Estimates for ideal, clean interfaces

Formula; Theory; Remark; Work per unit area to separate the interface into two free surfaces [J/m2]
orthorhombic IrGe (101) covered by orthorhombic PdSi (101); ML-r2SCAN+rVV10; -; 3.6
chalcopyrite MgGeAs2 (110) covered by cubic ScSb (100); ML-r2SCAN+rVV10; this method failed a lab check: work of separation; 0.8
tetragonal SrTiN2 (001) covered by L12 VIr3 (111); ML-r2SCAN+rVV10; this method failed a lab check: work of separation; 1.2
tetragonal YSi2 (103) covered by tetragonal CoSn2 (101); ML-r2SCAN+rVV10; -; 1.3